Surrogate-model predictions

| Formula | Method | Remark | Work of interfacial separation [J/m²] |
|---|---|---|---|
| P-6m2 NbN(10-10) on F-43m CdTe(110) | ML-r2SCAN+rVV10 | this method failed a lab check: work of separation | 0.3 |
| Mo$_{3}$Si(100) on a MgIn$_{2}$S$_{4}$(100) substrate | ML-r2SCAN+rVV10 | this method failed a lab check: work of separation | 2.1 |
| Fm-3m HfC(100) on Pnma HfSi(001) | ML-r2SCAN+rVV10 | - | 2.4 |
| Ca$_{4}$Al$_{6}$O$_{13}$(100) on a CdZnTe$_{2}$(001) [zincblende (100)] substrate | ML-r2SCAN+rVV10 | - | 0.7 |
| WB(001) on a ZrGeO$_{4}$(001) substrate | ML-r2SCAN+rVV10 | this method failed a lab check: work of separation | 1.2 |
| AcCl$_{3}$(10$\bar{1}$0) on a RbYS$_{2}$(11$\bar{2}$0) substrate | ML-r2SCAN+rVV10 | - | 0.5 |
| Ti$_{3}$SiC$_{2}$(0001) on a K$_{2}$PtS$_{2}$(011) substrate | ML-r2SCAN+rVV10 | this method failed a lab check: work of separation | 2.2 |
| Cu(110) on a TaSi$_{2}$(10$\bar{1}$1) substrate | ML-r2SCAN+rVV10 | - | 3.4 |